CaAl6(SeO4)4(OH)12 [R-3m] was studied in ML-r²SCAN+rVV10, where its hole mass (in the ab plane) equals 2.7 m_e.